Estimated by a model fitted to DFT

P4/nmm ZrSiS(001) on I4/mcm Ba3SiO5(001) was studied in ML-r2SCAN+rVV10 (remark: this method failed a lab check: work of separation), where its work of separation equals 0.5 J/m².